Neural-network predictions:

Within ML-r²SCAN+rVV10 with HSE06 band edges, a hexagonal BeO(10-10)/tetragonal GeO2(100) stack is found to have a valence band offset (BeO relative to GeO2) of 0.85 eV.